Learned estimates of DFT results for real and hypothetical materials (not first-principles results).

bilayer NbTe4I was studied in ML-r2SCAN+rVV10 (remark: this method failed a lab check), where its work of separation equals 0.284 J/m².
the Ge₅AlI₂ bilayer was studied in ML-r2SCAN+rVV10 (remark: this method failed a lab check), where its work of separation equals 0.259 J/m².
the ScAgTi₂Se₆ bilayer was studied in ML-r2SCAN+rVV10 (remark: this method failed a lab check), where its work of separation equals 0.322 J/m².
the RbRe₂O₄F₇ bilayer was studied in ML-r2SCAN+rVV10 (remark: this method failed a lab check), where its work of separation equals 0.287 J/m².